Machine-learning estimates, not calculations

{"compound": "YPt₂(110)/HfIr₃(100) interface", "method": "estimated r2SCAN+rVV10", "ideal work of separation (W_sep) [J/m^2]": 4.04}
{"compound": "I4/mmm K2MgH4(001) on Fm-3m SrS(100)", "method": "estimated r2SCAN+rVV10", "ideal work of separation (W_sep) [J/m^2]": 0.25}
{"compound": "platinum(111)/Mg₂NF(101) interface", "method": "estimated r2SCAN+rVV10", "remark": "this method failed a lab check: work of separation", "ideal work of separation (W_sep) [J/m^2]": 1.44}
{"compound": "PdCoO₂(01-15)/aluminum(100) interface", "method": "estimated r2SCAN+rVV10", "ideal work of separation (W_sep) [J/m^2]": 3.83}